ML-r²SCAN with HSE06's shift predicts that a-P33Se67 (remark: a learned potential made the glass; this method failed a lab check) has a predicted optical band gap (Tauc) of 1.71 eV. ML-HSE06 gives amorphous 75MgO·13.6Al2O3·8TiO2·3.4SiO2 (remark: a learned potential made the glass) a predicted electronic band gap taking tail states into account of 4.64 eV. ML-r²SCAN+rVV10 gives NbTe2 (20-1) on top of Y2SiO5 (20-1) (remark: this method failed a lab check) a work of separation (WoS) of 0.40 J/m2. ML-r²SCAN+rVV10 predicts that P-31m SrSb2O6(10-12) on I4/mmm BaO2(001) (remark: this method failed a lab check) has a work of separation (WoS) of 0.74 J/m2.